Estimates for ideal, clean interfaces

When V6C5(0001) [P3112] on top of TiW(111) [Fd-3m] [bcc (111)] is calculated with ML-estimated r²SCAN+rVV10, the work of separation is 5.07 J/m2.
We ran ML-estimated r²SCAN+rVV10 on Hf5Ge3(10-11) [P63/mcm] on top of YPt3(110) [Pm-3m] and found that its work of separation is 4.76 J/m2.
When Ti3InN(100) [Pm-3m] on top of Ta2Si(101) [I4/mcm] is calculated with ML-estimated r²SCAN+rVV10, the work of separation is 3.8 J/m2.
When Au(001) in contact with ζ-Fe2N-structured W2C(111) is calculated with ML-estimated r²SCAN+rVV10 (remark: this method has passed no lab check, and failed one on pairs that react), the work of separation is 3.03 J/m2.